Machine-learning estimates for known or invented materials (not calculations):

[ML-DD-RSH-CAM] HfGeO4 (hafnium germanate) (P-1), aluminum substituting for germanium (remark: further charges may be stable): transition level below conduction band (0/-1) = 4.95 eV
[ML-HSE06 hybrid DFT] Mg4Nb2O9 (P-3c1), Ru on Nb's site (remark: further charges may be stable): transition level below conduction band (0/-1) = 2.34 eV
[ML-HSE06 hybrid DFT] BaGe2P2 (P42mc), carbon substituting for phosphorus (remark: further charges may be stable): transition level below conduction band (0/-1) = 0.97 eV
[ML-r2SCAN with HSE06 band edges] garnet-type Ca3In2Ge3O12, nitrogen substituting for oxygen (remark: further charges may be stable): transition level below conduction band (0/-1) = 2.01 eV
[ML-r2SCAN with HSE06 band edges] YAgTeF (P4/nmm), F vacancy (remark: further charges may be stable): transition level below conduction band (0/-1) = 0.18 eV
[ML-r2SCAN with HSE06 band edges] Y2Hf2O5Se2 (I4/mmm), Mg on Y's site (remark: further charges may be stable): transition level below conduction band (0/-1) = 2.92 eV
[ML-HSE06 hybrid DFT] Ca3Ga2N4 (C2/c), C on N's site (remark: further charges may be stable): transition level below conduction band (0/-1) = 2.10 eV
[ML-HSE06 hybrid DFT] Ba2P2Se6 (P21/c), As on Se's site (remark: further charges may be stable): transition level below conduction band (0/-1) = 1.82 eV
[ML-r2SCAN with HSE06 band edges] AuOCl (gold oxychloride) (R-3), vacancy on the chlorine sublattice (remark: further charges may be stable): transition level below conduction band (0/-1) = 0.29 eV
[ML-r2SCAN with HSE06 band edges] DyNiBi (F-43m), interstitial bismuth (remark: further charges may be stable; 4f levels left out): transition level below conduction band (0/-1) = 0.01 eV
[ML-HSE06 hybrid DFT] Ca2Ti3O8 (C2/m), aluminum substituting for titanium (remark: further charges may be stable): transition level below conduction band (0/-1) = 3.40 eV
[ML-HSE06 hybrid DFT] CuHfS2 (I-42d), vacancy on the copper sublattice (remark: further charges may be stable): transition level below conduction band (0/-1) = 1.27 eV
[ML-r2SCAN with HSE06 band edges] Ba3Sn2 (P43212), In on Sn's site (remark: further charges may be stable): transition level below conduction band (0/-1) = 0.37 eV
[ML-HSE06 hybrid DFT] AgBS2 (Pna21), vacancy on the silver sublattice (remark: further charges may be stable): transition level below conduction band (0/-1) = 3.07 eV
[ML-HSE06 hybrid DFT] ZnSiP2 (zinc silicon phosphide) (I-42d), carbon substituting for phosphorus (remark: further charges may be stable): transition level below conduction band (0/-1) = 1.95 eV
[ML-HSE06 hybrid DFT] CaIr2P2 (P3221), selenium substituting for phosphorus (remark: further charges may be stable): transition level below conduction band (0/-1) = 0.11 eV